ML estimates for materials that may not exist (not calculations).

orthorhombic Ba2HfMg2O12W2 (No. 55), vacancy-mediated O self-diffusion, ion charge: -2, path: the easiest | ML-r2SCAN on a learned potential's paths | migration energy barrier 0.89 eV
hexagonal FIn (No. 187), vacancy-mediated F self-diffusion, path: the easiest | ML-r2SCAN on a learned potential's paths | migration energy barrier 0.42 eV
rhombohedral HfO6Sr4 (No. 167), vacancy-mediated Sr self-diffusion, ion charge: 2, path: the easiest | ML-r2SCAN on a learned potential's paths | migration energy barrier 1.55 eV
triclinic Ag6S2Si3Te9Ti (No. 2), vacancy-mediated Ag self-diffusion, ion charge: 1, path: the easiest | ML-HSE06 on a learned potential's paths | migration energy barrier 0.33 eV
cubic CaTe (No. 225), vacancy-mediated Ca self-diffusion, ion charge: 2, path: the easiest | ML-r2SCAN+rVV10 on a learned potential's paths | migration energy barrier 1.63 eV
rhombohedral HfO6PbSnTi (No. 160), interstitial Ti diffusion, ion charge: 2, path: the easiest | ML-HSE06 on a learned potential's paths | migration energy barrier 1.37 eV
tetragonal Al2Fe5Si (No. 139), interstitial Fe diffusion, path: the easiest | ML-r2SCAN on a learned potential's paths | migration energy barrier 0.48 eV
cubic AsIn4P3 (No. 215), interstitial In diffusion, ion charge: 3, path: the easiest | ML-HSE06 on a learned potential's paths | migration energy barrier 0.88 eV